Machine-learning estimates, not calculations

{"compound": "ferroelectric orthorhombic HfO2", "system": "nearest-neighbor Si_O–Sr_Hf pair", "method": "ML-predicted DFT-HSE06", "binding energy (positive if they attract) (Si_O(+2) + Sr_Hf(-2) → Si_O–Sr_Hf(0)) [eV]": 1.56}
{"compound": "4H-SiC", "system": "nearest-neighbor Cl_i–N_i pair", "method": "ML-DFT-HSE06", "binding energy (positive if they attract) (Fermi level at mid-gap) [eV]": 1.75}
{"compound": "wurtzite GaN", "system": "nearest-neighbor Fe_Ga–Zr_Ga pair", "method": "ML-predicted DFT-HSE06", "binding energy (positive if they attract) (Fe_Ga(-1) + Zr_Ga(+1) → Fe_Ga–Zr_Ga(0)) [eV]": 0.71}
{"compound": "monoclinic ZrO2", "system": "nearest-neighbor N_O–v_Zr pair", "method": "ML-estimated DFT-HSE06", "binding energy (positive if they attract) (N_O(-1) + v_Zr(-2) → N_O–v_Zr(-3)) [eV]": 1.44}
{"compound": "α-Al2O3", "system": "nearest-neighbor Ta_Al–Li_i pair", "method": "ML-DFT-HSE06", "binding energy (positive if they attract) (Ta_Al(+2) + Li_i(+1) → Ta_Al–Li_i(+3)) [eV]": -0.73}
{"compound": "wurtzite AlN", "space_group": "P63mc, #186", "system": "nearest-neighbor Cd_Al–Y_Al pair", "method": "ML-estimated DFT-HSE06", "binding energy (positive if they attract) (Fermi level at mid-gap) [eV]": -0.01}
{"compound": "HfZrO4", "space_group": "Pc, #7", "system": "nearest-neighbor Ta_Zr–v_Hf pair, atomically ordered alloy", "method": "ML-estimated DFT-HSE06", "binding energy (positive if they attract) (Fermi level at the conduction band's bottom) [eV]": -0.9}